Formula & Symmetry & Case & Functional & Remark & Result \\
\hline
YNbN$_{2}$ & Pnma & neutral vacant nitrogen site (Va$_{\mathrm{N}}$), nitrogen chemical potential at its upper limit & ML-r2SCAN & - & formation energy 3.17 eV \\
SrZn4Ni3 & Pmma & - & ML-r2SCAN & - & predicted band gap 0.00 eV \\
KTaO$_{3}$ (KTO) & R$\bar{3}$ & (11$\bar{2}$0) surface plane & ML-r2SCAN & - & surface energy 0.61 J/m² \\
Zn(0001) in contact with La$_{2}$SiO$_{5}$($\bar{1}$01) & - & - & ML-r²SCAN+rVV10 with HSE06 band edges & - & electron barrier 2.67 eV \\
SiO$_{2}$(101) [I$\bar{4}$2d] covered by HfN(100) & - & - & ML-r²SCAN+rVV10 & this method failed a lab check & work of separation 2.44 J/m² \\
hexagonal C(0001)/Mg$_{2}$GeO$_{4}$(111) interface & - & - & ML-r²SCAN+rVV10 with HSE06 band edges & this method failed a lab check & electron barrier 1.65 eV \\
ULa2Cs3S6 & C2/m & (11-1) surface plane & ML-r2SCAN & - & surface energy 0.43 J/m² \\
ThLaO$_{4}$ & I4$_{1}$/a & temperature: 300 & ML-r2SCAN & - & mean lattice thermal conductivity with one isotope of each element at 300 K by the Boltzmann equation in r2SCAN 4.7 W/(m K) \\
ULa2Cs2S6 & C2/m & - & ML-r²SCAN+rVV10 & - & shear modulus 15.8 GPa \\
amorphous germanium-arsenic-tellurium-selenium (35 at.% Ge, 25 at.% As, 25 at.% Te and 15 at.% Se) & - & - & ML-r²SCAN+D3 & a learned potential made the glass & formation energy 0.04 eV/atom \\
Mg$_{3}$Ta$_{5}$Au$_{4}$ & P4/mmm & - & ML-r2SCAN & - & bulk modulus 131 GPa \\
Sr$_{4}$SbAsO & I4mm & osmium at the antimony position (Os$_{\mathrm{Sb}}$) & ML-DD-RSH-CAM & further charges may be stable & transition level above valence band (+1/0) 0.63 eV \\
amorphous Sn43Si38W19 oxide & - & - & ML-r²SCAN+rVV10 & a learned potential made the glass & density 4.72 g/cm³ \\
Sb$_{2}$Mo & P$\bar{3}$m1 & - & ML-r²SCAN+D4 & - & formation energy 0.09 eV per atom \\
Hf3ZrO8 & P1 & Cr on Hf's site & ML-DD-RSH-CAM & further charges may be stable & transition level above valence band (+1/0) 1.13 eV \\
(Bi,Ca)O$_{x}$-inserted amorphous SiO$_{2}$/HfO$_{2}$ (inserted cations: 50% Bi, 50% Ca) & - & - & ML-r2SCAN & a learned potential made the glass; this method failed a lab check; the HfO2 is largely crystalline & threshold shift -0.878 V \\
Ca5Pd2Ta & I4/mcm & - & ML-r2SCAN & - & shear modulus 17.3 GPa \\
In$_{0.25}$Ga$_{0.75}$As$_{0.25}$Sb$_{0.75}$–In$_{0.8125}$Al$_{0.1875}$As$_{0.375}$P$_{0.625}$ heterointerface on AlSb(110) & - & - & ML-HSE06+SOC & this method failed a lab check & electron barrier from the first layer into the second -0.20 eV \\
Re$_{4}$P$_{6}$O$_{3}$ & R3m & (11$\bar{2}$0) surface plane & ML-r2SCAN & - & adsorption energy of NH3 by r2SCAN -1.55 eV \\
Ca$_{2}$Ge$_{3}$O$_{8}$ & C2/m & temp. 300 K & ML-r2SCAN & - & isotopically pure lattice thermal conductivity 8.2 W/(m K) \\
Bi$_{2}$Te$_{2}$S & R3m & (01$\bar{1}$8) surface plane & ML-r²SCAN+rVV10 & - & surface energy 0.43 J/m² \\
film of RuTa on ZrO$_{2}$ & - & - & ML-r2SCAN & a learned potential made the glass; this method failed a lab check & effective work function 4.05 eV \\
Sc$_{18}$Ti$_{5}$GaNi$_{3}$Sb$_{8}$ & P$\bar{4}$m2 & - & ML-r2SCAN & - & shear modulus 50 GPa \\
Hf$_{4}$SiN$_{3}$ & P6$_{3}$/mmc & (10$\bar{1}$0) surface plane & ML-r2SCAN & - & surface energy 1.74 J/m² \\
Cs$_{5}$PdS$_{2}$F$_{5}$ & C2/c & - & ML-r²SCAN+rVV10 & - & bulk modulus 25.1 GPa \\
CH$_{2}$N$_{5}$Rb & Pnma & - & ML-r²SCAN+rVV10 & - & predicted band gap 4.55 eV \\
Zn$_{2}$NCl & Pna2$_{1}$ & - & ML-HSE06 & - & predicted band gap 3.51 eV \\
Fr$_{3}$MoF$_{6}$ & Fm$\bar{3}$m & - & ML-r²SCAN+U & - & shear modulus 8.6 GPa \\
Li$_{3}$Ca$_{2}$ZnSb$_{3}$ & P1 & interchange of one Li atom and one Ca atom, charge: 0 & ML-r2SCAN & - & energy to exchange two nearby atoms 1.16 eV \\
La$_{2}$GeH$_{3}$I$_{17}$ & C2/m & - & ML-r²SCAN+rVV10 & - & shear modulus 4.81 GPa \\
DyBi$_{17}$As$_{6}$Te$_{17}$S & P1 & - & ML-HSE06 & 4f levels left out & predicted band gap 0.56 eV \\
amorphous germanium-arsenic-selenium-sulfur (46 at.% Ge, 10 at.% As, 34 at.% Se and 10 at.% S) & - & - & ML-r²SCAN+D3 & a learned potential made the glass & predicted gap without tail states 1.41 eV \\